Estimated by a model fitted to DFT

Co (0001) bonded to TaN-terminated ε-Fe2N-structured Ta₂N (101̄1) by ML-estimated r2SCAN+rVV10 (remark: this method has passed no lab check, and failed one on pairs that react) => work of separation 3.18 J/m²
orthorhombic Fe₃Al₂Si₄ (010)/rhombohedral IrF₃ (101̄4) interface by ML-estimated r2SCAN+rVV10 (remark: this method failed a lab check: work of separation) => work of separation 4.3 J/m²
B2 LiTl (111)/orthorhombic PdP₂O₆ (010) interface by ML-estimated r2SCAN+rVV10 (remark: this method failed a lab check: work of separation) => work of separation 1.41 J/m²
hexagonal Sm (0001)/hexagonal Ru₇B₃ (101̄0) interface by ML-estimated r2SCAN+rVV10 => work of separation 4.33 J/m²
Pmmn Ag3Sn(100) on F-43m YPtSb(110) by ML-estimated r2SCAN+rVV10 (remark: this method failed a lab check: work of separation) => work of separation 1.58 J/m²
Im-3m Mo(110) on R-3m As(0001) by ML-estimated r2SCAN+rVV10 => work of separation 2.18 J/m²
Pn-3m Cu2O(111) on P63/mmc K3As(10-10) by ML-estimated r2SCAN+rVV10 => work of separation 0.72 J/m²
cubic TmAu (110)/body-centered cubic Na (110) interface by ML-estimated r2SCAN+rVV10 => work of separation 1.04 J/m²
tetragonal TaP (001)/tetragonal Mo₅Ge₃ (100) interface by ML-estimated r2SCAN+rVV10 => work of separation 3.56 J/m²
Fd-3m LaRh2(111) on P6/mmm CoSn(0001) by ML-estimated r2SCAN+rVV10 => work of separation 3.41 J/m²
CrB-type NiB (010)/cubic TiPtSn (100) interface by ML-estimated r2SCAN+rVV10 (remark: this method failed a lab check: work of separation) => work of separation 2.36 J/m²
tetragonal NbP (001)/tetragonal Sr₂ZnN₂ (001) interface by ML-estimated r2SCAN+rVV10 (remark: this method failed a lab check: work of separation) => work of separation 2.06 J/m²